These calculated values have been blurred a little, so none is exact

approximate HSE06 run on Hf0.5Zr0.5O2 in hafnia's polar orthorhombic form, with Hf and Zr in alternate (001) planes, first-neighbour pair formed by a single Hf vacancy and Ta occupying one Hf site (remark: Ta_Hf–v_Hf(-5) may not be converged; v_Hf can rearrange into a lower defect) finished: reaction energy gain for Ta_Hf(-1) + v_Hf(-4) → Ta_Hf–v_Hf(-5) = -0.07 eV
approximate HSE06 run on diamond, 1NN complex of one Sn atom in place of a host C atom with B occupying one C site finished: binding energy of the complex formed via B_C(-1) + Sn_C(0) → B_C–Sn_C(-1) = -1.09 eV
approximate HSE06 run on zinc-blende GaAs (F-43m), nearest-neighbour configuration of the In-on-Ga substitution and H at an interstitial site finished: binding energy (positive if they attract) (between neutral defects) = 0.39 eV
approximate HSE06 run on bulk 2H-MoS2, F on S's site next to O on S's site finished: binding energy (positive if they attract) (F_S(-1) + O_S(0) → F_S–O_S(-1)) = -0.05 eV
approximate HSE06 run on InGaZnO4 (P2/m), F on O's site next to Hf on In's site, an ordered alloy finished: binding energy of the neutral pair = -0.16 eV
approximate HSE06 run on α-Al2O3, C-on-O substitution paired with a single Cl atom replacing O at nearest-neighbour distance (remark: C_O–Cl_O(-1) has rearranged away from the named sites) finished: reaction energy gain for C_O(-2) + Cl_O(+1) → C_O–Cl_O(-1) = 2.01 eV
approximate HSE06 run on 4H-SiC, aluminum at a silicon site next to an extra, interstitial oxygen atom finished: energy lowering upon pairing, Al_Si(0) + O_i(+1) → Al_Si–O_i(+1) = 1.65 eV
approximate HSE06 run on HfO2 (Pca21), H_i interstitial next to an O interstitial finished: binding energy (positive if they attract) (H_i(+1) + O_i(-2) → H_i–O_i(-1)) = 0.57 eV
approximate HSE06 run on bixbyite Y2O3, Ca_Y-H_i pair finished: pair binding energy (Ca_Y(0) + H_i(+1) → Ca_Y–H_i(+1)) = 0.35 eV
approximate HSE06 run on 2H-AlN, Li on the Al site beside C in place of one N atom (remark: C_N–Li_Al can rearrange into a lower defect) finished: binding energy (positive if they attract) (between neutral defects) = 1.09 eV
approximate HSE06 run on wurtzite GaN (P63mc), nearest-neighbour pair of In at a site normally held by Ga and one Mg atom in place of a host Ga atom (remark: a level of In_Ga–Mg_Ga(0) may be missing) finished: reaction energy gain for In_Ga(0) + Mg_Ga(0) → In_Ga–Mg_Ga(0) = -0.21 eV
approximate HSE06 run on h-BN (P63/mmc), one N atom in place of a host B atom as a nearest neighbour of the Mg_B substitutional defect finished: defect-pair binding energy for Mg_B(-1) + N_B(0) → Mg_B–N_B(-1) = 0.46 eV
approximate HSE06 run on α-quartz SiO2, S atom occupying an O site next to a Cu interstitial (remark: S_O–Cu_i(+2) is lower with its parts further apart) finished: complex binding energy, S_O(+1) + Cu_i(+1) → S_O–Cu_i(+2) = 0.45 eV
approximate HSE06 run on beta-Ga2O3 (C2/m), C on the O site paired with Ti in place of one Ga atom (remark: the host may rearrange around C_O–Ti_Ga(+5); C_O–Ti_Ga(+5) may not be converged) finished: binding energy (positive if they attract) (C_O(+4) + Ti_Ga(+1) → C_O–Ti_Ga(+5)) = -1.82 eV
approximate HSE06 run on wurtzite ZnO, Li_Zn-S_O complex (remark: Li_Zn probably holds its hole too weakly here) finished: binding energy (positive if they attract) (Fermi level at mid-gap) = 0.02 eV
approximate HSE06 run on diamond cubic Si, nearest-neighbour pair of B at a site normally held by Si and P at a site normally held by Si finished: binding energy of the complex formed via B_Si(-1) + P_Si(+1) → B_Si–P_Si(0) = 0.34 eV
approximate HSE06 run on tetragonal SrTiO3, single H interstitial in the first coordination shell of La substituting for Sr (remark: sensitive to the host's soft mode; the perfect host can distort, which the reference lacks) finished: equilibrium binding energy at the host's own trapped hole's level = -0.11 eV
approximate HSE06 run on zinc-blende InP (F-43m), nearest-neighbor pair of a P atom occupying an In site and a Cd_In substitution finished: binding energy (Fermi level at mid-gap) = 0.42 eV
approximate HSE06 run on rock-salt MgO, Na_Mg substitution paired with a H_i interstitial finished: neutral-state association energy = 6.09 eV
approximate HSE06 run on diamond-cubic Ge (Fd-3m), extra F atom between lattice sites adjacent to a vacancy on the Ge sublattice finished: complex binding energy, v_Ge(0) + F_i(+1) → v_Ge–F_i(+1) = 1.6 eV
approximate HSE06 run on bromellite (BeO), V_Be defect in the first coordination shell of B occupying one Be site finished: binding energy at E_F = mid-gap = 1.69 eV
approximate HSE06 run on bulk 2H-WSe2, Re on W's site next to a vacancy of W (remark: the donor level of Re_W is probably too deep) finished: fixed-charge binding energy (q = 0) = 1.49 eV
approximate HSE06 run on fluorite CaF2, Y on Ca's site next to a vacancy of F finished: binding energy (positive if they attract) (between neutral defects) = 1.32 eV
approximate HSE06 run on baddeleyite (ZrO2), substitutional Hf on the Zr site paired with one La atom in place of a host Zr atom at nearest-neighbour distance finished: binding energy of the pair in charge state 0 = -0.12 eV
approximate HSE06 run on alpha-SnO, N on O's site next to a vacancy of Sn finished: equilibrium binding energy at the valence band's top = -0.37 eV
approximate HSE06 run on beta-Si3N4, Si_N-V_N complex finished: charge-conserving binding energy for Si_N(+1) + v_N(0) → Si_N–v_N(+1) = 1.21 eV
approximate HSE06 run on hexagonal La2O3, nearest-neighbor pair of an O vacancy and Zr substituting for La finished: energy lowering upon pairing, Zr_La(+1) + v_O(+1) → Zr_La–v_O(+2) = -0.05 eV
approximate HSE06 run on zinc-blende ZnS, one Cl atom in place of a host S atom directly beside Al at a site normally held by Zn (remark: the host may rearrange around Al_Zn–Cl_S(0)) finished: equilibrium binding energy at the conduction band's bottom = 1.17 eV
approximate HSE06 run on zinc-blende ZnSe, nearest-neighbor pair of N at a Se site and Cl at a Se site finished: energy gain upon Cl_Se(+1) + N_Se(-1) → Cl_Se–N_Se(0) = 0.73 eV
approximate HSE06 run on zinc-blende SiGe (F-43m), vacancy of Si next to a vacancy of Si, an ordered alloy (remark: v_Si–v_Si(-2) can rearrange into a lower defect; v_Si–v_Si can rearrange into a lower defect) finished: binding energy for E_F pinned at the conduction band's bottom = 0.04 eV